Calculated results with some random noise added

Crystal	Symmetry	System	Theory	Remark	Result
4H-SiC	-	B_Si-H_i pair	approximate HSE06	-	binding energy with the Fermi level at the valence band's top 1.54 eV
baddeleyite-type HfO2	-	nearest-neighbor pair of scandium substituting for hafnium and niobium replacing a hafnium atom	approximate HSE06	-	binding energy evaluated at mid-gap 0.33 eV
zincite (ZnO)	-	O vacancy beside Cl on the O site	approximate HSE06	-	energy gain upon Cl_O(+1) + v_O(0) → Cl_O–v_O(+1) -0.04 eV
wurtzite AlN	P63mc	S_N substitution beside Hf substituting for Al	approximate HSE06	-	binding energy of the +2 complex -0.96 eV
m-ZrO2	-	1NN complex of the O interstitial with an extra O atom between lattice sites	approximate HSE06	-	pair binding energy at total charge -2 -0.04 eV
wurtzite GaN	-	first-neighbour pair formed by Si at a site normally held by Ga and substitutional Sn on the Ga site	approximate HSE06	-	binding energy (positive if they attract) (between neutral defects) -0.46 eV
rhombohedral LaAlO3	-	single Mg atom replacing Al next to the N_O substitutional defect	approximate HSE06	Mg_Al–N_O(+1) has rearranged away from the named sites; the host may rearrange around Mg_Al–N_O(+1); the host may rearrange around N_O(+2)	binding energy (positive if they attract) (Mg_Al(-1) + N_O(+2) → Mg_Al–N_O(+1)) 0.4 eV
zinc-blende InP	F-43m	single C atom replacing P immediately neighbouring Sn at a site normally held by In	approximate HSE06	-	binding energy for E_F pinned at mid-gap 0.04 eV
rutile SnO2	P42/mnm	Ta_Sn-H_i complex	approximate HSE06	-	binding energy (positive if they attract) (between neutral defects) -0.25 eV
Hf0.5Zr0.5O2 in hafnia's polar orthorhombic form, with Hf and Zr in alternate (001) planes	-	interstitial O atom in the first coordination shell of Ta on the Hf sublattice	approximate HSE06	the host may rearrange around Ta_Hf–O_i(+3); the host may rearrange around O_i(+2)	pair binding energy at total charge +3 -0.71 eV